Surrogate-model predictions

| Compound | Functional | Remark | Work of separation [J/m²] |
|---|---|---|---|
| YGe(010) grown on ScPd$_3$(110) | surrogate r2SCAN+rVV10 | - | 3.46 |
| hexagonal CdSe(11$\bar{2}$0) grown on MgSiN$_2$(010) | surrogate r2SCAN+rVV10 | - | 0.94 |
| Na(110) coating on LaB$_6$(111) | surrogate r2SCAN+rVV10 | this method has passed no lab check, and failed one on pairs that react | 0.91 |
| BaSi$_2$O$_5$(100) grown on hexagonal ZnS(0001)A | surrogate r2SCAN+rVV10 | - | 0.19 |
| C2 Ni5Ge3(110) on Fm-3m Pd(110) | surrogate r2SCAN+rVV10 | - | 4.15 |
| K(110) on TeO2(101) (paratellurite structure) | surrogate r2SCAN+rVV10 | this method failed a lab check: a work of adhesion's change between two substrates | 1.05 |
| La(111) coating on LaInO$_3$(010) | surrogate r2SCAN+rVV10 | this method failed a lab check: a work of adhesion's change between two substrates | 3.94 |
| β-W(110) grown on ferroelectric orthorhombic HfO$_2$(110) | surrogate r2SCAN+rVV10 | this method failed a lab check: work of separation | 3.04 |
| WN(0001) grown on Ca$_2$ZnN$_2$(001) | surrogate r2SCAN+rVV10 | this method failed a lab check: work of separation | 2.17 |
| Ba(110) coating on OsB$_2$(110) | surrogate r2SCAN+rVV10 | this method has passed no lab check, and failed one on pairs that react | 2.03 |
| Ta(110) grown on ScS(100) | surrogate r2SCAN+rVV10 | - | 2.27 |
| PrHg(110) grown on SiS$_2$(010) | surrogate r2SCAN+rVV10 | this method failed a lab check: work of separation | 0.86 |
| CuBS$_2$(101) grown on BaAu$_2$O$_4$(101) | surrogate r2SCAN+rVV10 | - | 0.78 |
| Pt$_2$Ge$_3$(100) grown on BeS(111)A | surrogate r2SCAN+rVV10 | this method failed a lab check: work of separation | 1.34 |
| FeNi$_3$(110) grown on Tc(10$\bar{1}$1) | surrogate r2SCAN+rVV10 | - | 5.4 |
| TmIn$_3$(100) grown on Y$_2$C(10$\bar{1}$4) | surrogate r2SCAN+rVV10 | - | 1.96 |
| TiW(100) [bcc (100)] grown on NaF(100) | surrogate r2SCAN+rVV10 | this method failed a lab check: work of separation | 1.28 |
| Pm-3m PrMg(100) on I-4 Zr3Te(100) | surrogate r2SCAN+rVV10 | - | 2.13 |
| Pm-3m Pd3Sn(100) on Immm Nb3B4(001) | surrogate r2SCAN+rVV10 | - | 4.22 |
| HfSiS(001) grown on SrSnO$_3$(010) | surrogate r2SCAN+rVV10 | this method failed a lab check: work of separation | 0.89 |
| LiPb(10$\bar{1}$1) grown on Ag$_3$Sn(001) | surrogate r2SCAN+rVV10 | - | 1.21 |
| Ca(001) on PdSi(111) (MnP structure) | surrogate r2SCAN+rVV10 | this method has passed no lab check, and failed one on pairs that react | 2.25 |
| Zr$_2$Se(110) grown on tetragonal HfO$_2$(100) | surrogate r2SCAN+rVV10 | this method failed a lab check: work of separation | 2.42 |
| TbVO$_4$(100) grown on Cs$_2$O(0001) | surrogate r2SCAN+rVV10 | - | 0.45 |